None of the values below was calculated or measured; each is a machine-learned estimate of what the named method would yield. Some random noise has been added.

For a pair made of a manganese interstitial and a tungsten interstitial in zincblende Si0.5Ge0.5 (F-43m, no. 216, ordered alloy structure), we find the estimated HSE06 binding energy (positive if they attract) (between neutral defects) to be about 0.26 eV.
Based on estimated HSE06, the binding energy (positive if they attract) (between neutral defects) for substitutional Cd on the Si site paired with substitutional Br on the O site in alpha-quartz SiO2 (#154) is estimated at 7.20 eV.
Evaluating the pair stabilization energy (energy saved by combining two neutral defects into a neutral complex) for the nearest-neighbour configuration of an added Fe atom on top of the layer and the P_Se substitutional defect in 1L-WSe2 with estimated HSE06 gives about 1.98 eV.
Estimated E$_{bind}$ (isolated defects minus complex) for neutral defects for the B$_\text{i}$-Cu$_\text{i}$ associate in rutile (titania) (estimated HSE06): about -0.4 eV.
Estimated r²SCAN predicts the segregation energy for Be at a site normally held by Ge at the interface that Ge(100) forms with Li (remark: an idealized interface) to be -1.59 eV.
In the case of a cluster of one P substituted next to a vacancy in silicon-I after capturing vanadium at an interstitial site (remark: all defects neutral), the stepwise interstitial binding energy from estimated HSE06 is 3.01 eV.
For a system consisting of Cu(001) on TiC(110) with N at a coverage of 0.58 ML where the two meet (remark: not checked against measurements), the estimated r²SCAN work of separation after relaxation is about 1.6 J/m2.
Checked the estimated r2SCAN+rVV10 relaxed adhesion energy (work per area to split the interface, minimized over which surface keeps the impurity) for Pb(001) deposited over 8.3 atoms of Si per square nanometre on Ti-terminated Ti2AlC(0001) (remark: this method has passed no lab check, and failed one on pairs that react) and got 1.43 J/m2.
Based on estimated r²SCAN, the segregation energy (dopant energy at the best interface site minus that inside the semiconductor) for Sb substituting for Si located at the Si(110)/Ag (fcc) boundary (remark: an idealized interface) is estimated at -1.2 eV.
Modelling WO2(111) covered first with 0.57 ML of Cl and then with Sb(0001) (remark: this method has passed no lab check, and failed one on pairs that react) with estimated r2SCAN+rVV10, one finds that the relaxed interfacial work of separation is about 0.3 J/m2.
With exchange and correlation described by estimated HSE06, the binding energy Eb (neutral pair from neutral constituents, energy released on pairing) for a Mn interstitial next to Cl incorporated on the F sublattice (Mn_i–Cl_F) in fluorite calcium fluoride is about -0.1 eV.
The estimated r²SCAN value of the dopant segregation energy for the ErSi (CrB type)/Ge(110) heterointerface hosting a single Sb atom replacing Ge (remark: an idealized interface) is about -1.26 eV.
The estimated r2SCAN+rVV10 number for the relaxed work of adhesion of Nb(110) in contact with PtCoO2(01-12) across an interface containing Cl at an areal density of 11.6 nm^-2 (remark: this method has passed no lab check, and failed one on pairs that react) is 0.7 J/m2.
